Machine-learning estimates, not calculations

* β-Si3N4 [P63/m], O on N's site next to Te on N's site: ML-predicted HSE06 pair binding energy (Fermi energy at mid-gap, positive = bound) -0.29 eV
* β-SiC, complex formed by a N interstitial defect and an Al atom occupying a Si lattice site: ML-HSE06 (remark: shallow levels aren't counted) E(0/+) - E_VBM 0.57 eV
* alpha-Al2O3 [R-3c], interstitial Cr next to interstitial O: surrogate HSE06 pair binding energy (Fermi energy at mid-gap, positive = bound) 1.86 eV
* zinc-blende GaAs [F-43m], B on Ga's site next to Ti on Ga's site: ML-estimated HSE06 pair binding energy (neutral defects, positive = bound) 0.04 eV
* monoclinic HfO2 [P21/c], P on O's site next to Sn on Hf's site: estimated HSE06 pair binding energy (P_O^5+ + Sn_Hf^0 → (P_O-Sn_Hf)^5+, positive = bound) 0.64 eV
* SnO2 [P42/mnm], C interstitial migration, rutile, 2- charge state: ML-r2SCAN migration barrier 1.75 eV
* 2H-WS2 [P63/mmc], complex formed by a Ti atom occupying a W lattice site and a Li atom occupying a W lattice site: ML-estimated HSE06 pair binding energy (Li_W^0 + Ti_W^- → (Li_W-Ti_W)^-, positive = bound) 0.85 eV
* wurtzite AlN [P63mc], Ga on Al's site next to W on Al's site: surrogate HSE06 (remark: shallow levels aren't counted) E(2+/3+) - E_VBM 1.58 eV
* monoclinic ZrO2 [P21/c], As on Zr's site next to Hf on Zr's site: ML-predicted HSE06 pair binding energy (As_Zr^3- + Hf_Zr^0 → (As_Zr-Hf_Zr)^3-, positive = bound) 0.05 eV
* GaN, Au interstitial migration, 1- charge state: surrogate r2SCAN migration barrier 0.85 eV
* 2H-MoS2 [P63/mmc], Ti on Mo's site next to W on Mo's site: ML-predicted HSE06 pair binding energy (Fermi energy at the conduction band edge, positive = bound) -0.15 eV
* C [Fd-3m], H on C's site next to P on C's site: estimated HSE06 pair binding energy (Fermi energy at the conduction band edge, positive = bound) 4.8 eV